# Properties predicted by machine learning for materials that may not exist (not first-principles results)

With ML-r2SCAN, we obtain for In21C16O3 (P321) an orientation-averaged linear expansion coefficient α(300 K) of 9 10⁻⁶/K.

Calculations on Re1 W1 (Pm-3m, cubic) with ML-r2SCAN yield a plasma frequency of 8.5 eV.